Formula, Symmetry, Method, Spin-splitting parameter α of the valence band [eV Å]
In3N5Y2, R-3m, ML-r2SCAN + spin-orbit coupling, 0.000